Machine-learning estimates, not calculations

3C-SiC, -1 state of S_Si bound to a nearest-neighbour Si vacancy
functional: surrogate HSE06
migration energy: 4.8 eV